Crystal & Space group & Functional & Debye temp. [K] \\
\hline
MnAu5In & P4/mmm & ML-DFT (r2SCAN) & 154 \\
La$_{30}$Bi$_{15}$Te$_{6}$As$_{5}$S$_{4}$ & F$\bar{4}$3m & ML-r2SCAN+rVV10 & 216 \\
C$_{6}$H$_{16}$Cl$_{6}$N$_{4}$O$_{4}$S & P$\bar{1}$ & ML-r2SCAN+rVV10 & 285 \\
SrNi$_{2}$P$_{2}$ & I4/mmm & ML-DFT (r2SCAN) & 370 \\
Ba3IrRh & R-3m & ML-r2SCAN+rVV10 & 104 \\
barium zinc fluoride & I4/mcm & ML-DFT (r2SCAN) & 255 \\
SrScSi$_{2}$Ir$_{5}$Ru & Pmmm & ML-DFT (r2SCAN) & 362 \\
GdCu2Ge2 & I4/mmm & ML-DFT (r2SCAN) & 347 \\